Approximate values: calculated results with some random noise added.

The metastable (-1/0) defect level below the bottom of the conduction band that approximate HSE06 assigns to Al substituting for Zr complexed with La substituting for Zr in m-ZrO2 (remark: the host may rearrange around Al_Zr–La_Zr(0)) is about 3.11 eV.
The approximate PBE0 functional places the (+1/+2) defect level above the top of the valence band for P substituting for Si complexed with S substituting for O in alpha-quartz SiO2 at 0.90 eV.
The short answer is that the approximate r²SCAN per-defect segregation energy for a Σ11(113) grain boundary in Cu with O in hole 1 and O in hole 2, in a 2-fold cell is -0.4 eV.
Property: Φ_Bn; system: Sm in contact with GaSb(100) (remark: this method failed a lab check: a barrier's change between two contacts on one III–V crystal; this method failed a lab check: a barrier's change between two nitrides or other such compounds on Si or Ge; 4f levels left out); approximate r2SCAN with HSE06 band edges value: 0.0 eV.
Using approximate r2SCAN+rVV10 with HSE06 band edges, we find that the VBO (CaTe relative to ScNiSb) for a film of cubic CaTe(100) on cubic ScNiSb(110) is about -0.9 eV.
With approximate r²SCAN, the migration barrier for 3D diffusion for vacancy-mediated Ge diffusion on the Ga sublattice in zinc-blende GaP (2- charge state) is about 2.18 eV.
At the approximate r²SCAN level, the solute segregation energy ΔE_seg referenced to a bulk-like site in Ge for substitutional Ga on Ge or Si sites at the Si0.5Ge0.5/Ge(001) interface (0.78×10¹⁴ atoms/cm²) (remark: the alloy is an ordered stand-in) is about 0.0 eV.
Note on Ga on Zn's site next to interstitial O in InGaZnO4 (P2/m, an ordered alloy): E_bind (neutral pair from neutral constituents, positive = bound) with approximate HSE06 is -0.2 eV.
For the metastable (+2/+3) defect level below the bottom of the conduction band of Mo on In's site next to N on O's site in bixbyite In2O3 (Ia-3), approximate HSE06 yields about 2.8 eV.
According to approximate r²SCAN, the migration barrier within the (0 0 1) plane for Ge migration by the interstitial mechanism in SnO (P4/nmm, tetragonal, charge 0) equals 0.2 eV.
This section concerns TiN in contact with GaSb(110) (remark: this method failed a lab check: a barrier's change between two contacts on one III–V crystal; this method failed a lab check: a barrier's change between two nitrides or other such compounds on Si or Ge), whose Φ_Bn in approximate r2SCAN with HSE06 band edges is about 0.63 eV.
At the approximate r²SCAN level, the solute segregation energy ΔE_seg referenced to a bulk-like site in Ge for As_Ge or As_Si at the Ge/Si0.25Ge0.75(001) heterointerface (1.59×10¹⁴ atoms/cm²) (remark: the alloy is an ordered stand-in) is about 0.0 eV.
For the (-1/0) defect level above the top of the valence band of C on Si's site next to Ge on Si's site in beta-Si3N4 (P63/m), approximate r²SCAN yields 3.05 eV.
Property: per-defect segregation energy; system: a Σ7(123) grain boundary in Mo (structure 2) with C at interstitial site 2; approximate r2SCAN (Ansatz, relaxing) value: about -1.96 eV.
Entry for PdSn4 in contact with GaN(000-1) (remark: this method failed its lab check): approximate r2SCAN with HSE06 band edges Φ_Bn = about 0.97 eV.
